Properties predicted by machine learning for real and hypothetical materials (not simulated directly)

With ML-BEEF-vdW, on RPBE's structures, we obtain for C1 In1 Zr3 (110) in Pm-3m an energy of adsorption Ead of hydrogen at the BEEF-vdW level of -0.92 eV.
Calculations on Mn1 Pt1 Rh1 (11-21) in P-62m with an ML model of the study of adsorption in HSE06 (starting from r²SCAN's structures) yield an Ead of S using HSE06 of -2.11 eV.
Calculations on Ba3 N3 Re1 (10-12) in P63/m with an ML model of the study of adsorption in HSE06+D4 (starting from r²SCAN's structures) yield a ΔE_ads(HCOO) at the HSE06-D4 level of -3.39 eV.
With ML-RPBE, we obtain for Lu10 Se19 (001) in P42/n a DFT-RPBE adsorption energy E_ads of H of 0.43 eV.
With ML-DFT-r2SCAN, we obtain for Bi1 Sr5 Zn2 (10-14) in P-6m2 a r²SCAN adsorption energy of OOH of 0.87 eV.
Calculations on Al1 Mo1 Si1 (001) in I41md with ML-RPBE yield a DFT-RPBE adsorption energy E_ads of H of -0.30 eV.
Calculations on the (001) surface of LaGaSn2 in P4/mmm with an ML model of the study of adsorption in HSE06+D4 (starting from r²SCAN's structures) yield a HSE06+D4 adsorption energy of fluorine of -1.42 eV.
With ML-RPBE, we obtain for C1 O1 Si2 (0001) in P63/mmc a DFT-RPBE adsorption energy E_ads of H of -0.52 eV.
With an ML model of the study of adsorption in HSE06 (starting from r²SCAN's structures), we obtain for the (111) surface of yttrium hafnate (Y2Hf2O7) in Fd-3m an Ead of F using HSE06 of -0.52 eV.
Calculations on the (11-21) surface of vanadium disilicide (VSi2) in P6222 with ML-RPBE yield a DFT-RPBE adsorption energy E_ads of O of -1.19 eV.
With an ML model of the study of adsorption in HSE06+D4 (starting from r²SCAN's structures), we obtain for the (10-11) surface of lanthanum gallogermanate (La3Ga5GeO14) in P321 a HSE06+D4 adsorption energy of fluorine of 0.24 eV.
Calculations on the (10-11) surface of Zr3TiN4 in R3m with an ML model of the study of adsorption in HSE06 (starting from r²SCAN's structures) yield an Ead of S using HSE06 of -2.78 eV.
Calculations on B3 Ni1 Sc1 (11-20) in P3m1 with ML-RPBE yield a DFT-RPBE adsorption energy E_ads of N of -1.34 eV.
With ML-RPBE, we obtain for the (001) surface of DyCa2Ru3 in Cmmm a DFT-RPBE adsorption energy E_ads of Cl of -2.43 eV.
With ML-RPBE, we obtain for the (10-11) surface of MgAu4In3 in R3 a DFT-RPBE adsorption energy E_ads of O of 0.67 eV.
Calculations on Au4 K3 Te4 (0001) in P63/mmc with ML-RPBE yield a DFT-RPBE adsorption energy E_ads of H of 0.28 eV.
With ML-DFT-r2SCAN, we obtain for Pb1 Sn1 (011) in Immm a carbon adsorption energy calculated with the r²SCAN functional of 4.42 eV.
Calculations on the (0001) surface of In6CuHg2Pd41 in P-6m2 with ML-RPBE yield a DFT-RPBE adsorption energy E_ads of N of 0.83 eV.
With ML-DFT-r2SCAN, we obtain for Ag1 Cu2 O4 (001) in P-1 a hydrogen adsorption energy calculated with the r²SCAN functional of -1.54 eV.
Calculations on the (310) surface of La4GeTe3 in Pm-3m with an ML model of the study of adsorption in HSE06 (starting from r²SCAN+rVV10's structures) yield a ΔE_ads(CO) at the HSE06 level of -0.94 eV.
Calculations on Au2 Ba2 Cu1 (0001) in R-3m with ML-DFT-r2SCAN yield a hydrogen adsorption energy calculated with the r²SCAN functional of -0.42 eV.
With ML-RPBE, we obtain for Au3 Ni1 V3 Zn21 (110) in C2/m a DFT-RPBE adsorption energy E_ads of O of -0.44 eV.
Calculations on C3 Ru2 Tm2 (001) in C2/m with an ML model of the study of adsorption in HSE06 (starting from r²SCAN+rVV10's structures) yield an Ead of H using HSE06 of -1.02 eV.
Calculations on the (010) surface of MgTa2O5 in Pca21 with an ML model of the study of adsorption in HSE06 (starting from r²SCAN's structures) yield an Ead of H using HSE06 of -0.57 eV.
Calculations on the (331) surface of Fe6HfO8 in Fm-3m with ML-DFT-r2SCAN yield an oxygen adsorption energy calculated with the r²SCAN functional of -0.02 eV.
Calculations on Al1 Fe3 Zr2 (0001) in P63/mmc with ML-RPBE yield a RPBE-calculated adsorption energy E_ads for CO of -2.08 eV.
Calculations on As4 In1 Pr5 (170) in Cmcm with ML-RPBE yield a DFT-RPBE adsorption energy E_ads of H of -0.22 eV.
Calculations on the (10-14) surface of Hf3In4C6 in R-3m with ML-DFT-r2SCAN yield a hydrogen adsorption energy calculated with the r²SCAN functional of -0.84 eV.
Calculations on Cr3 Ta2 V1 (10-12) in P63/mmc with an ML model of the study of adsorption in HSE06 (starting from r²SCAN's structures) yield a ΔE_ads(CO) at the HSE06 level of -3.11 eV.
Calculations on Ir7 Ti1 (111) in Fm-3m with ML-RPBE yield a RPBE-calculated adsorption energy E_ads for OH of -0.19 eV.
With ML-RPBE, we obtain for Pd1 Zn3 (117) in P4/mmm a RPBE-calculated adsorption energy E_ads for OH of -0.06 eV.
With ML-DFT-r2SCAN, we obtain for the (101) surface of CaYPt4Si4 in P4/mmm a nitrogen adsorption energy calculated with the r²SCAN functional of -0.84 eV.